ML-r2SCAN+rVV10 predicts that monoclinic Cs3K9Sb4O4 [P2_1/c] has a CBM effective mass of 0.90 m_0.

ML-r2SCAN+rVV10 gives monoclinic Ra3Al6Pt2Se12S4 [P2] a CBM effective mass of 1.20 m_0.

ML-HSE06 + spin-orbit coupling gives cubic BiSbS3 [I-43m] a CBM effective mass of 0.41 m_0.

ML-r2SCAN+rVV10 gives orthorhombic SrVO3F [Pnma] a CBM effective mass of 3.0 m_0.

ML-DFT (r2SCAN) gives rhombohedral Ba3HgRuO6 [R-3c] a CBM effective mass of 7.0 m_0.

ML-DFT (r2SCAN) gives orthorhombic KMg2ReSb4 [Pmn2_1] a CBM effective mass of 1.10 m_0.

ML-DFT (r2SCAN) gives Na2LiAl3H12 [R-3m] a CBM effective mass of 0.52 m_0.

ML-DFT (r2SCAN) predicts that orthorhombic Gd4Bi2Mo3O18 [P2_12_12_1] has a CBM effective mass of 9.3 m_0.

ML-r2SCAN+rVV10 gives monoclinic Cd2YUS6 [P2_1/c] a CBM effective mass of 5.8 m_0.

ML-r2SCAN+rVV10 predicts that Cs6CdPb8 [Pa-3] has a CBM effective mass of 0.80 m_0.

ML-DFT (r2SCAN) predicts that Sr3AlWN5 [C2/c] has a CBM effective mass of 1.29 m_0.

ML-r2SCAN+rVV10 predicts that SrTcCl6 [C2/m] has a CBM effective mass of 5.4 m_0.

ML-DFT (r2SCAN) predicts that trigonal Mg4Zn4Cu3NiF24 [P-31c] has a CBM effective mass of 21.7 m_0.

ML-r2SCAN+rVV10 gives monoclinic Li4Ca3Si2N6 [C2/m] a CBM effective mass of 0.95 m_0.

ML-DFT (r2SCAN) predicts that Ag5AtF4 [I4/m] has a CBM effective mass of 0.29 m_0.

ML-r2SCAN+rVV10 gives monoclinic TlGaS2 [C2/c] a CBM effective mass of 0.44 m_0.

ML-DFT (r2SCAN) gives NaLi6TaO6 [R-3m] a CBM effective mass of 2.25 m_0.

ML-r2SCAN+rVV10 gives monoclinic Rb2CrS3 [C2/c] a CBM effective mass of 2.59 m_0.

ML-DFT (r2SCAN) predicts that orthorhombic Al3NS3 [Pnma] has a CBM effective mass of 0.47 m_0.

ML-r2SCAN+rVV10 gives monoclinic C14H8Br2N2O2 [P2_1/c] a CBM effective mass of 5.0 m_0.

ML-r2SCAN+U predicts that triclinic V2O2F3 [P-1] has a CBM effective mass of 3.3 m_0.

ML-DFT (r2SCAN) gives monoclinic Mg(PCO)2 [C2/c] a CBM effective mass of 0.84 m_0.

ML-r2SCAN+rVV10 predicts that triclinic Ca3CdIn4Po3TeI4 [P-1] has a CBM effective mass of 0.31 m_0.

ML-r2SCAN+rVV10 gives monoclinic C18H20O8P2Tc [C2] a CBM effective mass of 21.6 m_0.